Machine-learning estimates, not calculations

## film of Ni<sub>3</sub>Sn<sub>4</sub>(100) on BaZrN<sub>2</sub>(001)
ML-predicted r2SCAN+rVV10 results
remark: this method failed a lab check: work of separation
work of separation: 1.96 J/m²

## film of Ta<sub>5</sub>N<sub>6</sub>(0001) on fcc Co(111)
ML-predicted r2SCAN+rVV10 results
work of separation: 2.98 J/m²

## Al3Sc(111) on ZnTiO3(0001) (ilmenite structure)
ML-predicted r2SCAN+rVV10 results
remark: this method failed a lab check: a work of adhesion's change between two substrates
work of separation: 1.28 J/m²

## film of Ni<sub>3</sub>Sn<sub>4</sub>(001) on Ir(111)
ML-predicted r2SCAN+rVV10 results
work of separation: 3.53 J/m²